Approximate values from a learned model for real and hypothetical materials (not first-principles results).

Calculations on K2Nb6VCl18 [R-3] (at 300 K) with ML-r²SCAN+U yield a κ_L (isotopically pure) of 0.96 W/(m·K).